Surrogate-model predictions

4H-SiC in P6$_3$mc, diffusion of silicon-site iron via silicon vacancies, +3 charge state
functional: ML-estimated DFT-r2SCAN
migration barrier: 5.06 eV

diamond cubic Si in Fd-3m, Mg on Si's site next to Zn on Si's site
functional: ML-DFT-HSE06
E$_{bind}$ (energy cost of separating the pair) for Mg$_{\mathrm{Si}}$′ + Zn$_{\mathrm{Si}}$′ → (Mg$_{\mathrm{Si}}$-Zn$_{\mathrm{Si}}$)′′: 1.34 eV